- LaCu4Rh8 in I4/mmm: ML-r2SCAN ΔHf -0.1 eV per atom
- La3DyIn2O9 in P-3c1: ML-r2SCAN ΔHf -3.1 eV per atom
- Y7Ag3S8F8 in Cmcm: ML-r2SCAN ΔHf -2.9 eV per atom
- Tm2ReB6 in P-421m: ML-r2SCAN ΔHf -0.7 eV per atom
- YMg5Sn6 in C2/m: ML-r2SCAN ΔHf -0.2 eV per atom
- MgCd4Te5 in P213: ML-r²SCAN+rVV10 ΔHf -0.6 eV per atom
- Pt12PdZr3 in P4/mmm: ML-r2SCAN ΔHf -0.9 eV per atom
- Ba4ZnTi8V4N17 in I4/m: ML-r2SCAN ΔHf -1.5 eV per atom
- YCdAsSe in C2/m: ML-r²SCAN+rVV10 ΔHf -1.3 eV per atom
- WFe2ScMo2 in Pmn21: ML-revTPSS ΔHf 0.0 eV per atom
- BeZnH4 in I-42d: ML-r²SCAN+rVV10 ΔHf 0.0 eV per atom
- TiNi12In2Ga13 in F-43m: ML-r²SCAN+rVV10 ΔHf -0.3 eV per atom
- BaAgGa3 in I4mm: ML-r2SCAN ΔHf -0.4 eV per atom
- CuCdIn2 in I4/mmm: ML-r²SCAN+rVV10 ΔHf 0.1 eV per atom
- La2Pt3 in Cmce: ML-r²SCAN+rVV10 ΔHf -1.2 eV per atom
- Nb3S8Br4 in P2/m: ML-r²SCAN+rVV10 ΔHf -0.9 eV per atom